Approximate values: calculated results with some random noise added.

If you need the segregation energy per defect for a Σ9(221) grain boundary in Cu with O in hole 1 and S for its tight atom, approximate DFT-r2SCAN gives -0.84 eV.
What does approximate r2SCAN (Ansatz, on a learned potential's structure, mesh ang: 24) give for the segregation energy per defect of a Σ5(310) grain boundary in W with O in hole 1? -3.34 eV.
With the approximate HSE06 (Ansatz, on a learned potential's structure, coarse mesh) functional, the segregation energy per defect for a (10-14) grain boundary in Ru with O in hole 1 works out to about -2.4 eV.
The segregation energy per defect obtained with approximate DFT-r2SCAN for the Mo Σ13(510) GB (2× supercell) with co-segregated interstitial S (site 1) and interstitial O (site 2) is about -2.77 eV.
When a (10-12) grain boundary in ruthenium where C occupies void 3 and S replaces the host atom at the compressed site is treated with approximate HSE06 (Ansatz, on a learned potential's structure, mesh ang: 24), the segregation energy per defect is about -1.20 eV.
The short answer is that the approximate r2SCAN (Ansatz, relaxing) segregation energy per defect for the Cu Σ9(114) GB with S segregated to the spacious substitutional site is about -0.5 eV.
If approximate LDA (VASP, on a learned potential's structure, mesh ang: 32) is used for a Σ3(112) grain boundary in Ir with P at interstitial site 2 and C at interstitial site 3, the resulting segregation energy per defect is -1.4 eV.
The approximate r2SCAN (Ansatz, relaxing) result for the segregation energy per defect of a Σ7(123) molybdenum grain boundary with the atoms at the large-volume site and the small-volume site removed is about -3.1 eV.
Estimated segregation energy per defect for the C-doped Cu Σ7(123) GB (interstitial positions 1 and 2 occupied) (approximate r2SCAN (VASP, on a learned potential's structure, mesh ang: 32)): -0.83 eV.
